Learned estimates of DFT results for possibly hypothetical materials.

| compound | theory | free energy of segregation to grain boundaries [eV] |
|---|---|---|
| potassium in tungsten at 400 K | ML-DFT-r2SCAN | -2.72 |
| barium in aluminum at 750 K | ML-DFT-r2SCAN | -2.21 |
| iodine in rhodium at 600 K | ML-DFT-r2SCAN | -1.32 |
| yttrium in iridium at 800 K | ML-DFT-r2SCAN | -1.45 |
| strontium in palladium at 450 K | ML-DFT-r2SCAN | -1.13 |
| thallium in rhodium at 650 K | ML-DFT-r2SCAN | -0.80 |
| Ge in W at 450 K | ML-DFT-r2SCAN | -1.53 |
| Cr in Ir at 900 K | ML-DFT-r2SCAN | -0.10 |